| Compound | Symmetry | Method | Result |
|---|---|---|---|
| HfPt5Sc2 | I4/mmm | ML-r2SCAN | formation energy -1.29 eV per atom |
| Ru2Pt4Se9O3 | I-42m | ML-r2SCAN+rVV10 | shear modulus 37.9 GPa |
| Sc2Pd9Ge | P4/mmm | ML-r2SCAN | predicted band gap 0.00 eV |
| Pd(111) in contact with rutile-structured ZnF2(110) | - | ML-r2SCAN+rVV10 with HSE06 band edges | electron barrier 1.90 eV |